Approximate values: calculated results with some random noise added.

Approximate HSE06 | Pb_Ge or Pb_Si at the Ge/Si(001) interface (1.69×10¹⁴ per cm²) | shift of the band offsets (Ge less Si) | -0.03 eV
Approximate r2SCAN top of the highest hop in which the guest moves for V(Nb)-mediated Mg(Nb) diffusion in Nb: 0.10 eV.
The approximate r2SCAN (VASP, relaxed) number for the segregation energy from the bulk of Ga substituting for Si on the film side of the interface between Si and amorphous Ti₀.₅₀Si₀.₅₀ (sample 15, site 7, coordinated by 7 Ti and 1 Si) is about -0.69 eV.
When silicon contacted by amorphous Ti₀.₅₀Si₀.₅₀ (wide sample 1) with B in place of Si at site 1 of plane 4 (4 neighboring Si atoms) is treated with approximate r2SCAN (Ansatz, unrelaxed), the shift of the electron barrier is about 0.27 eV.
Next is Si on C's site next to a vacancy of C in C (Fd-3m), where approximate r2SCAN puts the binding energy (positive if they attract) (Si_C(0) + v_C(-2) → Si_C–v_C(-2)) at about 8.20 eV.
